MoNi₄–ZnO (0001) interface | ML-r2SCAN with HSE06 band edges (remark: this method failed a lab check) | Schottky barrier height for holes 2.37 eV
Ti₃AlC₂–H-terminated diamond (110) interface | ML-r2SCAN with HSE06 band edges (remark: this method failed a lab check) | Schottky barrier height for holes 0.30 eV
TaSi₂–H-terminated diamond (110) interface | ML-r2SCAN with HSE06 band edges (remark: this method failed a lab check) | Schottky barrier height for holes 0.40 eV
IrGa on GaAs(110) | ML-r2SCAN with HSE06 band edges (remark: this method failed a lab check) | Schottky barrier height for holes 0.60 eV
Mo3Ga on 6H-SiC(0001) | ML-r2SCAN with HSE06 band edges (remark: this method failed a lab check) | Schottky barrier height for holes 2.00 eV
TiB on β-Ga2O3(100) | ML-r2SCAN with HSE06 band edges (remark: this method failed a lab check) | Schottky barrier height for holes 4.14 eV
Ti₃Au–AlSb (001) interface | ML-r2SCAN with HSE06 band edges (remark: this method failed a lab check) | Schottky barrier height for holes 0.62 eV
YIr2 on Ge(111) | ML-r2SCAN with HSE06 band edges (remark: this method failed a lab check) | Schottky barrier height for holes 0.18 eV
MoIr₃–AlN (0001) interface | ML-r2SCAN with HSE06 band edges (remark: this method failed a lab check) | Schottky barrier height for holes 2.26 eV
LaIr₅–ZnO (0001) interface | ML-r2SCAN with HSE06 band edges (remark: this method failed a lab check) | Schottky barrier height for holes 3.04 eV
LaSi₂–β-Ga₂O₃ (2̄01) interface | ML-r2SCAN with HSE06 band edges (remark: this method failed a lab check) | Schottky barrier height for holes 4.52 eV
YS–InAlAs₂ (110) interface | ML-r2SCAN with HSE06 band edges (remark: this method failed a lab check) | Schottky barrier height for holes 0.73 eV
TaAl₃–Ge (001) interface | ML-r2SCAN with HSE06 band edges (remark: this method failed a lab check) | Schottky barrier height for holes 0.16 eV
TiB–β-Ga₂O₃ (001) interface | ML-r2SCAN with HSE06 band edges (remark: this method failed a lab check) | Schottky barrier height for holes 4.32 eV
Ca3Au on CdZnTe2(001) | ML-r2SCAN with HSE06 band edges (remark: this method failed a lab check) | Schottky barrier height for holes 1.50 eV
NbRh on 6H-SiC(000-1) | ML-r2SCAN with HSE06 band edges (remark: this method failed a lab check) | Schottky barrier height for holes 1.90 eV